Crystal & Space group & Theory & Poisson ratio \\
\hline
monoclinic HfMg$_2$YSb$_4$ & P2/m, #10 & ML-r²SCAN & 0.31 \\
Ag2RuO4 & C2/m & ML-r²SCAN & 0.35 \\
cubic WV$_4$Ta & F-43m, #216 & ML-r²SCAN & 0.33 \\
tetragonal Al$_8$Pd$_4$Ca & I4/mmm, #139 & ML-r²SCAN & 0.25 \\
tetragonal GePd$_2$Ru & P4/mmm, #123 & ML-r²SCAN & 0.34 \\
tetragonal GaIrNiSc & I-4m2, #119 & ML-r²SCAN & 0.33 \\
trigonal NiRb$_2$TeO$_6$ & P-3m1, #164 & ML-r²SCAN & 0.31 \\
Hf2Bi & P-62m & ML-r²SCAN & 0.38 \\
tetragonal Ga$_2$Cu$_2$Zr & I4/mmm, #139 & ML-r²SCAN & 0.32 \\
Tb$_2$NiB$_{10}$ & P6$_3$/mmc, hexagonal & ML-r²SCAN & 0.21 \\
tetragonal ReFeGa$_2$O$_6$ & I4$_1$/acd, #142 & ML-r²SCAN+U & 0.33 \\
tetragonal Pb$_2$BiY$_5$S$_5$ & P4mm, #99 & ML-r²SCAN+rVV10 & 0.26 \\
rhombohedral W$_2$FeHf & R-3m, #166 & ML-r²SCAN & 0.32 \\
rhombohedral Bi$_3$Fe$_2$RuSc$_3$ & R-3m, #166 & ML-r²SCAN & 0.30 \\
hexagonal SnRhLa & P-62m, #189 & ML-r²SCAN & 0.35 \\
tetragonal Al$_3$Zr$_5$C$_4$ & P4/mbm, #127 & ML-r²SCAN & 0.21 \\